# Learned estimates of DFT results for possibly hypothetical materials (not first-principles results)

According to an ML model of a dielectric-dependent hybrid + SOC, the interface of silver niobate with potassium tantalate on a (001) LaAl0.5Ga0.5O3 substrate (remark: this method failed a lab check) has a CBO (KTaO3 − AgNbO3) of 0.6 eV. According to ML-r2SCAN, B in the Ti matrix (T = 550 K) has a Gibbs free energy of grain boundary segregation of -0.4 eV. At the ML-DD-RSH-CAM level, interstitial selenium in CaSe2O5 (No. 61) (remark: further charges may be stable) shows a (0/-) defect level above the top of the valence band of 4.4 eV. At the ML-r²SCAN+U+rVV10 level, C2ZnO4 (No. 141) shows a ΔE_f of -1.3 eV atom⁻¹. According to ML-r²SCAN+rVV10, lanthanum(111)/Nb-terminated Nb2AlC(0001) (remark: this method failed a lab check) has an interfacial work of separation of 3.0 J/m². At the ML-r²SCAN+rVV10 with HSE06 band edges level, Pd(111) on Sb2O3(100) (valentinite structure) shows a Schottky barrier height for electrons of 1.6 eV. At the ML-r²SCAN+rVV10 level, the (110) surface of Na2HgTe2 (No. 72) (from the bulk band edges) shows an ionization potential of 4.4 eV. According to ML-r²SCAN+rVV10, hexagonal Zr2N2S(0001) on hexagonal molybdenum ditelluride (0001), coincidence cell 2 (remark: this method failed a lab check) has an interfacial work of separation of 0.4 J/m².